Surrogate-model predictions

We ran ML-predicted DFT-r2SCAN on Ge migration by the interstitial mechanism in CaF2 (space group Fm-3m) (fluorite-type, charge 0) and found that its migration barrier is 0.75 eV.